Surrogate-model predictions

monoclinic HfO2, complex of a single F interstitial and Li substituting for Hf at nearest-neighbour separation by ML-predicted HSE06 => complex binding energy for total charge -1 1.65 eV
Hf0.5Zr0.5O2 in hafnia's polar orthorhombic form, with Hf and Zr in alternate (001) planes, B on Hf's site next to Ga on Hf's site by ML-predicted HSE06 => binding energy of the pair in charge state 0 1.13 eV